ML estimates for known or invented materials (not simulated directly):

ML-r2SCAN meta-GGA predicts that LiPd$_3$S$_8$Sc$_3$Y (Cmmm) has a sunlight absorbed by an opaque piece of 66.9 %.
ML-r2SCAN meta-GGA gives HfPd12Bi3 (P4/mmm) a sunlight absorbed by an opaque piece of 40.1 %.
ML-r2SCAN meta-GGA predicts that LaPd$_2$Pt$_3$ (P6/mmm) has a sunlight absorbed by an opaque piece of 36.2 %.
ML-r2SCAN meta-GGA predicts that CoIn$_2$Ti$_6$ (P3m1) has a sunlight absorbed by an opaque piece of 45.1 %.
ML-r2SCAN meta-GGA gives Al$_3$Be$_2$Ni$_5$Ta$_8$Ti$_4$ (Cmcm) a sunlight absorbed by an opaque piece of 39.7 %.
ML-r2SCAN meta-GGA gives MoPdZr (P4/nmm) a sunlight absorbed by an opaque piece of 43.1 %.
ML-r2SCAN meta-GGA predicts that Cu$_5$Zn$_4$ (C2/m) has a sunlight absorbed by an opaque piece of 16.8 %.
ML-r2SCAN meta-GGA gives Ba2Zn2As4Pd3 (Pmmm) a sunlight absorbed by an opaque piece of 55.1 %.
ML-r2SCAN meta-GGA gives C$_2$NSnTi$_4$ (P$\bar{6}$m2) a sunlight absorbed by an opaque piece of 45.9 %.
ML-r2SCAN meta-GGA predicts that As$_2$Cu$_3$Sb$_4$Sc$_4$Ti (R3m) has a sunlight absorbed by an opaque piece of 53.0 %.
ML-r2SCAN meta-GGA gives CaGe$_2$Mg$_2$ (I4/mmm) a sunlight absorbed by an opaque piece of 52.7 %.
ML-r2SCAN meta-GGA predicts that Au$_3$Ba$_2$Ca$_2$ (C2) has a sunlight absorbed by an opaque piece of 37.4 %.
ML-r2SCAN meta-GGA gives Ag$_4$CoMg (C2/m) a sunlight absorbed by an opaque piece of 28.0 %.
ML-r2SCAN meta-GGA predicts that CuPtSe$_3$ (C2/m) has a sunlight absorbed by an opaque piece of 53.2 %.
ML-r2SCAN meta-GGA gives Y2IrPdN (P4/mmm) a sunlight absorbed by an opaque piece of 44.4 %.
ML-r2SCAN meta-GGA gives Pd$_3$Sr (Pm$\bar{3}$m) a sunlight absorbed by an opaque piece of 49.2 %.
ML-r2SCAN meta-GGA predicts that LiCa3Al2In18 (P2/m) has a sunlight absorbed by an opaque piece of 16.6 %.
ML-r2SCAN meta-GGA predicts that Al$_3$Ge$_2$La$_3$ (R$\bar{3}$c) has a sunlight absorbed by an opaque piece of 48.1 %.
ML-r2SCAN meta-GGA predicts that Ca$_2$O$_4$PPd$_2$ (I4/mmm) has a sunlight absorbed by an opaque piece of 67.6 %.
ML-r2SCAN meta-GGA gives Ge$_2$Ru$_3$SiZr$_3$ (P$\bar{6}$2m) a sunlight absorbed by an opaque piece of 45.7 %.
ML-r2SCAN meta-GGA gives La2Ni4SnP3 (P-4m2) a sunlight absorbed by an opaque piece of 48.6 %.
ML-r2SCAN meta-GGA predicts that V4PPt2 (Cmcm) has a sunlight absorbed by an opaque piece of 38.8 %.
ML-r2SCAN meta-GGA gives WPt6Cu (P4/mmm) a sunlight absorbed by an opaque piece of 32.4 %.
ML-r2SCAN meta-GGA gives Cu$_5$Pd$_6$Sn (Cmmm) a sunlight absorbed by an opaque piece of 35.0 %.
ML-r2SCAN meta-GGA predicts that YCoAu6 (P4/mmm) has a sunlight absorbed by an opaque piece of 36.1 %.
ML-r2SCAN meta-GGA predicts that Nb4SnC2Sb (P-6m2) has a sunlight absorbed by an opaque piece of 40.8 %.
ML-r2SCAN meta-GGA predicts that ZrNbIn (I4/mmm) has a sunlight absorbed by an opaque piece of 42.6 %.
ML-r2SCAN meta-GGA gives Al$_7$Ca$_3$Ge$_4$IrPt$_5$ (P1) a sunlight absorbed by an opaque piece of 43.2 %.
ML-r²SCAN+rVV10 predicts that TlSn3Se6 (R-3m) has a sunlight absorbed by an opaque piece of 67.4 %.
ML-r2SCAN meta-GGA predicts that Mo$_2$Ni$_5$O$_5$ (C2/m) has a sunlight absorbed by an opaque piece of 53.5 %.
ML-r2SCAN meta-GGA gives PtTa$_2$V$_2$ (I4/mmm) a sunlight absorbed by an opaque piece of 36.2 %.
ML-r2SCAN meta-GGA gives GaMnSi$_2$ (P4/mmm) a sunlight absorbed by an opaque piece of 44.5 %.